Estimated by a model fitted to DFT

surrogate r2SCAN+rVV10 predicts that Ta$_2$N (11-2-1) [P-31m]/CaTi$_2$O$_4$ (001) [Cmcm] has a work of separation of 2.43 J/m².

surrogate r2SCAN+rVV10 gives YZn (100) [Pm-3m]/ZrO$_2$ (001) [P4$_2$/nmc] (remark: this method failed a lab check: work of separation) a work of separation of 2.79 J/m².

surrogate r2SCAN+rVV10 predicts that VN (100) [Fm-3m]/W$_2$B (001) [I4/mcm] has a work of separation of 4.1 J/m².

surrogate r2SCAN+rVV10 gives Sc$_3$InN (110) [Pm-3m]/MgSe$_2$ (100) [Pa-3] (remark: this method failed a lab check: work of separation) a work of separation of 3.08 J/m².

surrogate r2SCAN+rVV10 predicts that TiSe$_2$ (0001) [P-3m1]/IrGe$_4$ (0001) [P3$_1$21] has a work of separation of 1.03 J/m².

surrogate r2SCAN+rVV10 predicts that K$_2$PtS$_2$ (001) [Immm]/TaON (100) [P2$_1$/c] has a work of separation of 0.57 J/m².

surrogate r2SCAN+rVV10 predicts that Hf$_2$Si (211) [I4/mcm]/Cr (100) [Im-3m] has a work of separation of 3.18 J/m².

surrogate r2SCAN+rVV10 predicts that Imm2 Cu2SnTe3(010) on I4/mcm CuAl2(211) has a work of separation of 1.08 J/m².

surrogate r2SCAN+rVV10 gives HoTl (110) [Pm-3m]/GdTaO$_4$ (001) [P2/c] (remark: this method failed a lab check: work of separation) a work of separation of 1.59 J/m².

surrogate r2SCAN+rVV10 gives V(110) on Pd-ended PdCoO2(0001) (delafossite structure) (remark: this method has passed no lab check, and failed one on pairs that react) a work of separation of 6.56 J/m².

surrogate r2SCAN+rVV10 gives Li (100) [Im-3m]/Nd$_2$O$_3$ (01-11) [P-3m1] (remark: this method failed a lab check: work of separation) a work of separation of 1.09 J/m².

surrogate r2SCAN+rVV10 predicts that Fm-3m TiN(100) on Pm-3m ZrRu(110) has a work of separation of 2.39 J/m².

surrogate r2SCAN+rVV10 predicts that K (110) [Im-3m]/Pt (111) [Fm-3m] has a work of separation of 1.8 J/m².

surrogate r2SCAN+rVV10 gives K$_2$Se (110) [Fm-3m]/HoNiSb (110) [F-43m] a work of separation of 0.88 J/m².

surrogate r2SCAN+rVV10 predicts that MoB (001) [I4$_1$/amd]/TaB$_2$ (10-12) [P6/mmm] has a work of separation of 4.55 J/m².

surrogate r2SCAN+rVV10 gives ThN (100) [Fm-3m]/HfS$_2$ (0001) [P-3m1] (remark: this method failed a lab check: work of separation) a work of separation of 1.62 J/m².